Crystal, Method, Remark, Result
"KSmS2 (0001)/cubic HfO2 (111) heterointerface, fit 2", ML-r²SCAN+rVV10 with HSE06 band edges, 4f levels left out, valence band discontinuity ΔEv (positive if higher in KSmS2) 4.87 eV
Sb2S3 (100)/Li2S (111) heterointerface, ML-r²SCAN+rVV10 with HSE06 band edges, -, valence band discontinuity ΔEv (positive if higher in Sb2S3) -0.19 eV
AgAlTe2 (110)/Sb2S3 (100) heterointerface, ML-r²SCAN+rVV10 with HSE06 band edges, -, valence band discontinuity ΔEv (positive if higher in AgAlTe2) 0.74 eV
F-43m AlSb(110) on Fm-3m HfO2(110), ML-r²SCAN+rVV10 with HSE06 band edges, -, valence band discontinuity ΔEv (positive if higher in AlSb) 3.91 eV
Sb2S3 (100)/InGaN2 (100) [wurtzite (11-20)] heterointerface, ML-r²SCAN+rVV10 with HSE06 band edges, -, valence band discontinuity ΔEv (positive if higher in Sb2S3) 0.51 eV
ZnO (10-10)/KAuO2 (011) heterointerface, ML-r²SCAN+rVV10 with HSE06 band edges, -, valence band discontinuity ΔEv (positive if higher in ZnO) 0.39 eV
CuBS2 (110)/SiGe (110) heterointerface, ML-r²SCAN+rVV10 with HSE06 band edges, -, valence band discontinuity ΔEv (positive if higher in CuBS2) -1.16 eV
cubic CdSe (110)/Mg2Si (111) heterointerface, ML-r²SCAN+rVV10 with HSE06 band edges, -, valence band discontinuity ΔEv (positive if higher in CdSe) -1.24 eV
CuScS2 (11-20)/RuO2 (110) heterointerface, ML-r²SCAN+rVV10 with HSE06 band edges, -, valence band discontinuity ΔEv (positive if higher in CuScS2) 1.19 eV
"Cmcm Ta3N5(110) on F-43m CuI(110), fit 2", ML-r²SCAN+rVV10 with HSE06 band edges, -, valence band discontinuity ΔEv (positive if higher in Ta3N5) -1.28 eV
Fm-3m NaI(100) on P4/nmm LaOF(101), ML-r²SCAN+rVV10 with HSE06 band edges, -, valence band discontinuity ΔEv (positive if higher in NaI) 0.94 eV
SrCl2 (110)/LaOF (001) heterointerface, ML-r²SCAN+rVV10 with HSE06 band edges, -, valence band discontinuity ΔEv (positive if higher in SrCl2) -1.02 eV
"K3Bi (10-11)/ZnSe (100) heterointerface, fit 2", ML-r²SCAN+rVV10 with HSE06 band edges, -, valence band discontinuity ΔEv (positive if higher in K3Bi) 1.53 eV
LaCuO2 (01-12)/Hf2N2S (0001) heterointerface, ML-r²SCAN+rVV10 with HSE06 band edges, -, valence band discontinuity ΔEv (positive if higher in LaCuO2) -1.12 eV
monoclinic Ga2O3 (100)/Sr3As4 (110) heterointerface, ML-r²SCAN+rVV10 with HSE06 band edges, -, valence band discontinuity ΔEv (positive if higher in Ga2O3) -3.48 eV
MgGeAs2 (110)/cubic GaN (110) heterointerface, ML-r²SCAN+rVV10 with HSE06 band edges, -, valence band discontinuity ΔEv (positive if higher in MgGeAs2) 1.49 eV
Immm RbO(001) on P63mc ZnO(11-20), ML-r²SCAN+rVV10 with HSE06 band edges, -, valence band discontinuity ΔEv (positive if higher in RbO) 1.99 eV
"P3121 Se(10-10) on F-43m SiC(100), fit 2", ML-r²SCAN+rVV10 with HSE06 band edges, -, valence band discontinuity ΔEv (positive if higher in Se) 1.51 eV
CsF (110)/rhombohedral GeTe (11-20) heterointerface, ML-r²SCAN+rVV10 with HSE06 band edges, -, valence band discontinuity ΔEv (positive if higher in CsF) -3.05 eV
MgO (100)/cubic La2O3 (110) heterointerface, ML-r²SCAN+rVV10 with HSE06 band edges, -, valence band discontinuity ΔEv (positive if higher in MgO) -0.22 eV
P-3m1 La2O2S(01-11) on Fddd RuAl2(111), ML-r²SCAN+rVV10 with HSE06 band edges, -, valence band discontinuity ΔEv (positive if higher in La2O2S) -3.31 eV
BP (110)/Rb2PtC2 (10-10) heterointerface, ML-r²SCAN+rVV10 with HSE06 band edges, -, valence band discontinuity ΔEv (positive if higher in BP) -1.19 eV
ZrS2 (0001)/ScBO3 (10-14) heterointerface, ML-r²SCAN+rVV10 with HSE06 band edges, -, valence band discontinuity ΔEv (positive if higher in ZrS2) 1.26 eV
Cu3VSe4 (100)/CaAgP (10-10) heterointerface, ML-r²SCAN+rVV10 with HSE06 band edges, -, valence band discontinuity ΔEv (positive if higher in Cu3VSe4) -1.54 eV